According to ML-r2SCAN, AlZn2Co2NiAu2 (space group P4/mmm) has a transverse sound speed of 2.15 km/s.
According to ML-r2SCAN, HfNi2Si2 (space group I4/mmm) has a transverse sound speed of 3.18 km/s.
According to ML-r2SCAN, InRhPt (space group Cmcm) has a transverse sound speed of 2.18 km/s.
At the ML-r2SCAN level, Mg5Sc5ZnCo4Ni (space group C2/m) shows a transverse sound speed of 2.81 km/s.
At the ML-r2SCAN level, CaSc2Tl9 (space group R-3m) shows a transverse sound speed of 1.052 km/s.
At the ML-r2SCAN level, NaTa4Mn6Se16 (space group R-3m) shows a transverse sound speed of 1.72 km/s.
According to ML-r2SCAN, TiTaBa2 (space group P4/mmm) has a transverse sound speed of 1.43 km/s.
At the ML-r2SCAN level, Ca2Au3GeSi4 (space group P-4m2) shows a transverse sound speed of 1.84 km/s.
According to ML-r2SCAN, LiGa3As2Se2 (space group P-4m2) has a transverse sound speed of 2.55 km/s.
According to ML-r2SCAN+rVV10, Sr2La2Ag2Te3O3 (space group P-1) has a transverse sound speed of 2.04 km/s.
According to ML-r2SCAN+U, orthorhombic lutetium manganite has a transverse sound speed of 3.07 km/s.
At the ML-r2SCAN level, BaY6Sb3PtRh (space group P-62m) shows a transverse sound speed of 2.24 km/s.
According to ML-r2SCAN, RuNiGaAl (space group Pmmm) has a transverse sound speed of 3.60 km/s.
At the ML-r2SCAN+rVV10 level, BaSrNi (space group C2/m) shows a transverse sound speed of 1.37 km/s.
According to ML-r2SCAN, HfIrCu4 (space group F-43m) has a transverse sound speed of 2.44 km/s.
According to ML-r2SCAN, Ca7Ga3N2 (space group P-3m1) has a transverse sound speed of 3.17 km/s.